Output of a DFT surrogate for materials that may not exist (not first-principles results):

SiO2/HfO2 (amorphous, oxide dipole layer with V/Tc = 75/25) | ML-DFT-r2SCAN (remark: a learned potential made the glass; this method failed a lab check; the HfO2 is largely crystalline) | shift in threshold voltage -0.23 V
MgZnSe2 (space group P-4m2), Al on Zn's site, in the growth that favours it most | ML-r²SCAN+rVV10 with HSE06 band edges (remark: further charges may be stable) | defect formation energy at mid-gap -0.5 eV
N (space group No. 227), point defect C_N | ML-r²SCAN with HSE06 band edges (remark: further charges may be stable) | (0/-) thermodynamic transition level above the valence band edge 3.1 eV
C1 N4 Sn4 Th1 Ti4 (space group No. 6) | ML-DFT-r2SCAN | rigidity modulus 44 GPa
In2 P2 S1 Y1(1 3 0) (space group No. 71) | ML-DFT-PBEsol | surface energy σ 0.5 J m⁻²
Ge1 Ru8 Si1 Y2 (space group No. 129) | ML-r²SCAN+rVV10 | estimated bandgap energy 0.0 eV
α-Cr2O3 (01-12) deposited on cubic GaP (110) | ML-r²SCAN+rVV10 with HSE06 band edges | VBO (Cr2O3 relative to GaP) -1.8 eV
Li2AcBS4 (space group I-42m), Co on Li's site | ML-DFT-HSE06 (remark: further charges may be stable) | (+/0) thermodynamic transition level above the valence band edge 1.7 eV
Al1 Ga1 La2 O6(1 0 -1) (space group No. 12) | ML-DFT-r2SCAN | surface energy σ 1.4 J m⁻²
FeAl on top of AlSb (001) | ML-DFT-r2SCAN | energy per unit interface area 1.1 J m⁻²
C6 Hf5 Ti1(10-15) (space group No. 164) | ML-DFT-r2SCAN | electron work function 4.2 eV
Al1 N1 Zn3 (space group No. 166), point defect V_Al^{0}, Al-rich | ML-DFT-r2SCAN | ΔEf 1.4 eV
Hf1 N2 Ti2(1 1 2) (space group No. 71) | an ML model of the study of adsorption in HSE06 (starting from r²SCAN's structures) | fluorine adsorption energy calculated with the HSE06 hybrid functional -2.3 eV
Al10 Ga4 O17(10-11) (space group No. 166) | ML-BEEF-vdW, on RPBE's structures | BEEF-vdW hydrogen adsorption energy E_ads -0.2 eV
C18H18O4 (space group No. 2) | ML-DFT-HSE06 | estimated bandgap energy 3.6 eV
InxGa1−xAs (x = 0.125)/InP interface, strained to GaAs (001) | ML-HSE06 + spin-orbit coupling (remark: this method failed a lab check) | CBO (InP relative to In0.125Ga0.875As) 0.0 eV